Q: What does ML-DFT (r2SCAN) give for the (112) facet of Cd₂CuBS₄ (I4̄)?
A: The ionization potential is 5.38 eV.

Task: estimate the ML-r²SCAN+rVV10 result for the (001) surface of Cs2NdCl5 (Pnma).
Answer: surface energy 0.24 J/m2

Task: estimate the ML-r²SCANh result for RaSr7W7MoO32 (P1).
Answer: formation energy -2.85 eV/atom

Task: estimate the ML-DFT (r2SCAN) result for the (101̄0) facet of In₂ScN₃ (P6₃mc).
Answer: surface energy 1.41 J/m2

Q: What does ML-r²SCAN+rVV10 give for the (001) facet of YLaO₂Cl₂ (P2₁/m)?
A: The ionization potential is 7.64 eV.

Task: estimate the ML-DFT (r2SCAN) result for a neutral Al vacancy defect in Al₇Hf₃ (C2/m) (Al-rich).
Answer: formation energy 1.54 eV

Q: What does ML-DFT (r2SCAN) give for the (110) facet of PdNiAs₆ (C2/m)?
A: The work function is 4.88 eV.

Q: What does ML-DFT (r2SCAN) give for the (111) facet of Ni₂FeRe (P1̄)?
A: The work function is 4.88 eV.

Task: estimate the ML-DFT (r2SCAN) result for S/V site exchange in vanadium disulfide (VS₂) (Immm) (charge: 0).
Answer: energy to exchange two nearby atoms 3.83 eV

Task: estimate the ML model of a dielectric-dependent hybrid + spin-orbit coupling result for a BaTiO₃/Ca₀.₅Pb₀.₅Hf₀.₅Ge₀.₅O₃ heterostructure, (001) orientation, at the in-plane lattice constant of NdGaO₃ (remark: this method failed a lab check).
Answer: electron barrier from the first layer into the second 2.08 eV

Task: estimate the ML-DFT (r2SCAN) result for Ag₂Bi₃ (R3̄m).
Answer: estimated band gap 0.00 eV

Q: What does an ML model of a learned potential give for amorphous Se₆₈Ga₃₂?
A: The density is 4.46 g/cm³.

Q: What does ML-DFT (r2SCAN) give for Ru₁₄La₂N (P4₂/mnm)?
A: The estimated band gap is 0.00 eV.

Q: What does ML-r²SCAN+rVV10 with HSE06 band edges give for ML PtSe₂ supported on 1T-TaSe₂ (remark: this method failed a lab check)?
A: The electron barrier is 0.86 eV.

Q: What does ML-DFT (r2SCAN) give for AlPt₄Ca₂Si₃ (P4̄m2)?
A: The plasma frequency is 4.77 eV.

Task: estimate the ML-r²SCAN+rVV10 result for TaFrCl₆ (P2₁/m) (remark: without LO-TO splitting).
Answer: highest zone-center phonon 368 cm-1

Q: What does ML-DFT (r2SCAN) give for VCuN₂ (Pna2₁) (remark: without LO-TO splitting)?
A: The highest zone-center phonon is 802 cm-1.

Q: What does ML-r²SCAN+rVV10 give for U₂NpNa₃Te₆ (P1̄)?
A: The electron effective mass is 0.53 m_e.

Q: What does an ML model of the study of adsorption in HSE06+D4 (starting from r²SCAN's structures) give for the (011̄2) facet of Zr₃LiS₆ (P3̄m1)?
A: The adsorption energy of H by HSE06+D4 is 0.06 eV.

Task: estimate the ML model of the study of a defect (r²SCAN, against HSE06's band edges) result for interstitial H in magnesium metasilicate orthopyroxene (remark: further charges may be stable).
Answer: defect's formation energy in mid-gap, under the growth that favours it 1.29 eV

Q: What does ML-DFT (r2SCAN) give for sodium germanate (Na₂GeO₃) (Cc) (temperature: 300)?
A: The mean lattice thermal conductivity with one isotope of each element at 300 K by the Boltzmann equation in r2SCAN is 3.8 W/(m K).

Task: estimate the ML-r²SCAN+rVV10 with HSE06 band edges result for I-42m Cu2CdGeTe4(110) on Pm-3m TlCl(110).
Answer: valence offset (film less substrate) 1.45 eV

Task: estimate the ML-hybrid DFT (HSE06) result for Bi₂CsFrSe₄O₁₆ (P3̄m1).
Answer: estimated band gap 4.84 eV

Q: What does an ML model of a dielectric-dependent hybrid + spin-orbit coupling give for a β-In₀.₂₅Al₀.₇₅GaO₃/β-Al₀.₇₅In₀.₅Ga₀.₇₅O₃ heterostructure, (001) orientation, at the in-plane lattice constant of β-Al₂O₃ (remark: this method failed a lab check)?
A: The electron barrier from the first layer into the second is -0.48 eV.

Task: estimate the ML-r²SCAN+rVV10 result for Mo₃P₄ (C2/m).
Answer: estimated band gap 0.00 eV

Task: estimate the ML-r²SCAN+rVV10 with HSE06 band edges result for cubic Ir₂P (100) deposited on orthorhombic InOF (100) (remark: this method failed a lab check).
Answer: electron barrier 0.02 eV

Q: What does ML-DFT (r2SCAN) give for Lu on amorphous HfO2 with 7 O/nm² between them (remark: a learned potential made the glass; this method failed a lab check)?
A: The effective work function is 3.34 eV.

Q: What does ML-DFT (r2SCAN) give for the PtSc–a-ZrO₂ interface, with 7 O/nm² at the interface (remark: a learned potential made the glass; this method failed a lab check)?
A: The effective work function is 3.91 eV.

Task: estimate the ML-r²SCAN+rVV10 result for amorphous Mg46Mo28Al26 oxide (remark: a learned potential made the glass).
Answer: formation energy -2.79 eV/atom

Task: estimate the ML-HSE06 + spin-orbit coupling result for a Ga₀.₃₁₂₅Al₀.₆₈₇₅As/Ga₀.₈₁₂₅Al₀.₁₈₇₅As heterostructure, (001) orientation, at the in-plane lattice constant of GaP₀.₉₃₇₅Sb₀.₀₆₂₅ (remark: this method failed a lab check).
Answer: electron barrier from the first layer into the second 0.24 eV

Q: What does ML-DFT (r2SCAN) give for Sn and Ti on each other's sites in Li2TiSn (Fm-3m) (charge: 0)?
A: The energy to exchange two nearby atoms is 1.79 eV.

Q: What does ML-r²SCAN+rVV10 give for a neutral Al vacancy in Al3PSe3 (Cmc21) (Al-rich)?
A: The formation energy is 4.08 eV.